Si3N4(0001) (β-silicon nitride structure)/Ir(111) interface | ML-r2SCAN+rVV10 (remark: this method failed a lab check) | work of separation 2.05 J/m²
Pd(111) on V-ended VB2(0001) (aluminium diboride structure) | ML-r2SCAN+rVV10 (remark: this method failed a lab check) | work of separation 5.44 J/m²
NaTaO3(010) (orthorhombic perovskite structure)/Zn(0001) interface | ML-r2SCAN+rVV10 (remark: this method failed a lab check) | work of separation 0.52 J/m²
Na(110) on W2C(111) (ζ-Fe2N structure) | ML-r2SCAN+rVV10 (remark: this method failed a lab check) | work of separation 1.52 J/m²